Surrogate-model predictions

1. R-3m strontium nitride iodide (10-14)/Pnnm iron diphosphide (010): estimated r2SCAN+rVV10 W_sep 0.61 J/m^2
2. Ag(001) on LaAlO3(11−20) (rhombohedral perovskite structure): estimated r2SCAN+rVV10 (remark: this method failed a lab check: a work of adhesion's change between two substrates) W_sep 0.81 J/m^2
3. P-3m1 zirconium ditelluride (0001)/P4/mmm potassium tetrachloropalladate(II) (100): estimated r2SCAN+rVV10 (remark: this method failed a lab check: work of separation) W_sep 0.19 J/m^2
4. I4/mmm indium(001)/Pnma dicobalt silicide (001): estimated r2SCAN+rVV10 W_sep 2.33 J/m^2